crystal & functional & remark & result \\
\hline
Sr0.5Pb0.5HfO3/BaGeO3 on LaAl0.25In0.75O3(001) & an ML model of a dielectric-dependent hybrid+SOC & this method failed a lab check & valence band offset of Sr$_{0.5}$Pb$_{0.5}$HfO$_3$ with respect to BaGeO$_3$ 0.61 eV \\
interface of La$_{0.5}$Bi$_{0.5}$ScO$_3$ with SrZrO$_3$, strained to SrZr$_{0.25}$Sn$_{0.75}$O$_3$ (001) & an ML model of a dielectric-dependent hybrid+SOC & this method failed a lab check & valence band offset of La$_{0.5}$Bi$_{0.5}$ScO$_3$ with respect to SrZrO$_3$ 1.17 eV \\
BaSnO3/La0.5Bi0.5ScO3 on SrZrO3(001) & an ML model of a dielectric-dependent hybrid+SOC & this method failed a lab check & valence band offset of BaSnO$_3$ with respect to La$_{0.5}$Bi$_{0.5}$ScO$_3$ -1.23 eV \\
interface of SrTiO$_3$ with CaZr$_{0.5}$Sn$_{0.5}$O$_3$, strained to BaSn$_{0.25}$Ti$_{0.75}$O$_3$ (001) & an ML model of a dielectric-dependent hybrid+SOC & this method failed a lab check & valence band offset of SrTiO$_3$ with respect to CaZr$_{0.5}$Sn$_{0.5}$O$_3$ 1.02 eV \\
Ba0.5Pb0.5Hf0.25Sn0.75O3/KTaO3 on SrTiO3(001) & an ML model of a dielectric-dependent hybrid+SOC & this method failed a lab check & valence band offset of Ba$_{0.5}$Pb$_{0.5}$Hf$_{0.25}$Sn$_{0.75}$O$_3$ with respect to KTaO$_3$ 0.62 eV \\
interface of K$_{0.5}$Ag$_{0.5}$SbO$_3$ with LaAl$_{0.25}$Sc$_{0.75}$O$_3$, strained to LaAl$_{0.5}$Y$_{0.5}$O$_3$ (001) & an ML model of a dielectric-dependent hybrid+SOC & this method failed a lab check & valence band offset of K$_{0.5}$Ag$_{0.5}$SbO$_3$ with respect to LaAl$_{0.25}$Sc$_{0.75}$O$_3$ 0.43 eV \\
interface of β-Ga$_2$O$_3$ with β-Al$_{0.5}$In$_{0.5}$GaO$_3$, strained to β-Al$_{0.25}$In$_{0.25}$Ga$_{1.5}$O$_3$ (010) & an ML model of a dielectric-dependent hybrid+SOC & this method failed a lab check & valence band offset of β-Ga$_2$O$_3$ with respect to β-Al$_{0.5}$In$_{0.5}$GaO$_3$ -0.19 eV \\
interface of Ca$_{0.5}$Pb$_{0.5}$TiO$_3$ with AgNbO$_3$, strained to SrTiO$_3$ (001) & an ML model of a dielectric-dependent hybrid+SOC & this method failed a lab check & valence band offset of Ca$_{0.5}$Pb$_{0.5}$TiO$_3$ with respect to AgNbO$_3$ 0.52 eV \\
interface of LaGaO$_3$ with NaSbO$_3$, strained to PbTiO$_3$ (001) & an ML model of a dielectric-dependent hybrid+SOC & this method failed a lab check & valence band offset of LaGaO$_3$ with respect to NaSbO$_3$ 0.61 eV \\
interface of β-(Al$_{0.75}$Ga$_{0.25}$)$_2$O$_3$ with β-(Al$_{0.375}$Ga$_{0.625}$)$_2$O$_3$, strained to β-Al$_{0.25}$Ga$_{1.75}$O$_3$ ($\bar{2}$01) & an ML model of a dielectric-dependent hybrid+SOC & this method failed a lab check & valence band offset of β-Al$_{1.5}$Ga$_{0.5}$O$_3$ with respect to β-Al$_{0.75}$Ga$_{1.25}$O$_3$ -0.25 eV \\
interface of BaTiO$_3$ with Ba$_{0.5}$Pb$_{0.5}$Hf$_{0.75}$Ti$_{0.25}$O$_3$, strained to KTaO$_3$ (001) & an ML model of a dielectric-dependent hybrid+SOC & this method failed a lab check & valence band offset of BaTiO$_3$ with respect to Ba$_{0.5}$Pb$_{0.5}$Hf$_{0.75}$Ti$_{0.25}$O$_3$ -0.44 eV \\
interface of β-Ga$_2$O$_3$ with β-Al$_{0.75}$In$_{0.5}$Ga$_{0.75}$O$_3$, strained to β-In$_{0.25}$Ga$_{1.75}$O$_3$ (001) & an ML model of a dielectric-dependent hybrid+SOC & this method failed a lab check & valence band offset of β-Ga$_2$O$_3$ with respect to β-Al$_{0.75}$In$_{0.5}$Ga$_{0.75}$O$_3$ -0.02 eV \\
interface of KNbO$_3$ with Ba$_{0.5}$Sr$_{0.5}$ZrO$_3$, strained to SrTiO$_3$ (001) & an ML model of a dielectric-dependent hybrid+SOC & this method failed a lab check & valence band offset of KNbO$_3$ with respect to Ba$_{0.5}$Sr$_{0.5}$ZrO$_3$ 0.25 eV \\
interface of β-AlGaO$_3$ with β-(In$_{0.25}$Ga$_{0.75}$)$_2$O$_3$, strained to β-Al$_{0.5}$Ga$_{1.5}$O$_3$ (010) & an ML model of a dielectric-dependent hybrid+SOC & this method failed a lab check & valence band offset of β-AlGaO$_3$ with respect to β-In$_{0.5}$Ga$_{1.5}$O$_3$ -0.09 eV \\
interface of β-Al$_{0.5}$In$_{0.25}$Ga$_{1.25}$O$_3$ with β-Al$_{0.5}$In$_{0.5}$GaO$_3$, strained to β-Al$_{1.25}$In$_{0.25}$Ga$_{0.5}$O$_3$ (001) & an ML model of a dielectric-dependent hybrid+SOC & this method failed a lab check & valence band offset of β-Al$_{0.5}$In$_{0.25}$Ga$_{1.25}$O$_3$ with respect to β-Al$_{0.5}$In$_{0.5}$GaO$_3$ -0.18 eV \\
interface of Ba$_{0.5}$Sr$_{0.5}$TiO$_3$ with AgNbO$_3$, strained to Sr$_{0.5}$Pb$_{0.5}$SnO$_3$ (001) & an ML model of a dielectric-dependent hybrid+SOC & this method failed a lab check & valence band offset of Ba$_{0.5}$Sr$_{0.5}$TiO$_3$ with respect to AgNbO$_3$ -0.40 eV \\